Within ML-r2SCAN+rVV10 with HSE06 band edges, I41/amd SrCu2O2(100) on R-3m Sr2NI(10-14) is found to have a valence offset (film less substrate) of -0.49 eV.
the potassium chloride (100) [Fm3̄m]/KInTe₂(100) [I4/mcm] interface was studied in ML-r2SCAN+rVV10 with HSE06 band edges, where its valence offset (film less substrate) equals -1.97 eV.
Within ML-r2SCAN+rVV10 with HSE06 band edges, C2/c LuNbO4(010) on P63mc CdBr2(0001) [4H polytype], fit 2 is found to have a valence offset (film less substrate) of -0.57 eV.
Within ML-r2SCAN+rVV10 with HSE06 band edges, the Ba₂ZrO₄(001) [I4/mmm]/barium zincate (011̄2) [P3₁21] interface is found to have a valence offset (film less substrate) of -0.10 eV.
the aluminum antimonide (111)A [F4̄3m]/indium monoselenide (0001) [R3m] interface, coincidence cell 2 was studied in ML-r2SCAN+rVV10 with HSE06 band edges, where its valence offset (film less substrate) equals 1.02 eV.
Within ML-r2SCAN+rVV10 with HSE06 band edges, the Ba₄As₂O(001) [I4/mmm]/silver gallium sulfide (101) [I4̄2d] interface is found to have a valence offset (film less substrate) of 1.32 eV.
Fddd Sc2Te3(001) on P63/mmc CaIn2P2(0001) was studied in ML-r2SCAN+rVV10 with HSE06 band edges, where its valence offset (film less substrate) equals 0.03 eV.
the strontium nitride iodide (0001) [R3̄m]/silicon(111) [Fd3̄m] interface was studied in ML-r2SCAN+rVV10 with HSE06 band edges, where its valence offset (film less substrate) equals -1.05 eV.
Within ML-r2SCAN+rVV10 with HSE06 band edges, the silver oxide (100) [Pn3̄m]/calcium stannate (001) [Pnma] interface is found to have a valence offset (film less substrate) of 1.47 eV.
the InGaAs₂(100) [P4̄m2] [zincblende (110)]/scandium(III) sulfide (001) [Fddd] interface, coincidence cell 2 was studied in ML-r2SCAN+rVV10 with HSE06 band edges, where its valence offset (film less substrate) equals 1.29 eV.
P63/mmc MoTe2(0001) on P63mc CdSe(11-20), fit 2 was studied in ML-r2SCAN+rVV10 with HSE06 band edges, where its valence offset (film less substrate) equals 0.84 eV.
Pnma MoO3(100) on P4/nmm Bi2OS2(001) was studied in ML-r2SCAN+rVV10 with HSE06 band edges, where its valence offset (film less substrate) equals -2.76 eV.
Within ML-r2SCAN+rVV10 with HSE06 band edges, the ScPtSb(110) [F4̄3m]/cadmium cyanamide (011̄2) [R3̄m] interface, coincidence cell 2 is found to have a valence offset (film less substrate) of 2.10 eV.
Fm-3m LiF(100) on F-43m CuCl(110) was studied in ML-r2SCAN+rVV10 with HSE06 band edges, where its valence offset (film less substrate) equals -3.91 eV.
the Ga₂AsP(100) [P4̄m2] [zincblende (110)]/indium phosphide (100) [F4̄3m] interface was studied in ML-r2SCAN+rVV10 with HSE06 band edges, where its valence offset (film less substrate) equals 0.24 eV.
the NaHoS₂(101̄4) [R3̄m]/silicon(100) [Fd3̄m] interface, coincidence cell 2 was studied in ML-r2SCAN+rVV10 with HSE06 band edges (remark: 4f levels left out), where its valence offset (film less substrate) equals -2.01 eV.
Within ML-r2SCAN+rVV10 with HSE06 band edges, the molybdenum ditelluride (0001) [P6₃/mmc]/strontium titanate (100) [Pm3̄m] interface is found to have a valence offset (film less substrate) of 1.69 eV.
Within ML-r2SCAN+rVV10 with HSE06 band edges, the InGaN₂(100) [Pmc2₁] [wurtzite (11-20)]/gadolinium oxide (110) [Ia3̄] interface (remark: 4f levels left out) is found to have a valence offset (film less substrate) of 1.64 eV.
Within ML-r2SCAN+rVV10 with HSE06 band edges, Cmcm Ta3N5(001) on F-43m ZnTe(110) is found to have a valence offset (film less substrate) of -0.97 eV.
Within ML-r2SCAN+rVV10 with HSE06 band edges, the neodymium oxysulfide (011̄1) [P3̄m1]/strontium germanate (100) [Pm3̄m] interface (remark: 4f levels left out) is found to have a valence offset (film less substrate) of 1.19 eV.
Within ML-r2SCAN+rVV10 with HSE06 band edges, the Ba₂OTe(001) [P4/nmm]/hafnium silicate (101) [I4₁/amd] interface is found to have a valence offset (film less substrate) of 2.75 eV.
Within ML-r2SCAN+rVV10 with HSE06 band edges, the potassium zinc fluoride (110) [Pm3̄m]/AlInP₂(100) [P4̄m2] [zincblende (110)] interface is found to have a valence offset (film less substrate) of -3.97 eV.
Within ML-r2SCAN+rVV10 with HSE06 band edges, the boron arsenide (110) [F4̄3m]/bismuth vanadate (110) [C2/c] interface is found to have a valence offset (film less substrate) of 2.17 eV.
Within ML-r2SCAN+rVV10 with HSE06 band edges, I-42d CdSnP2(110) on I4mm Pb2ZrTiO6(110) [perovskite (100)] is found to have a valence offset (film less substrate) of 1.40 eV.